Q: What does ML-r²SCAN give for Y3MoN3 (Cmcm)?
A: The bulk modulus −V(∂P/∂V) is 156 GPa.

Task: estimate the ML-HSE06 result for Be2Ga2Te3S2 (P-3m1).
Answer: birefringence 0.29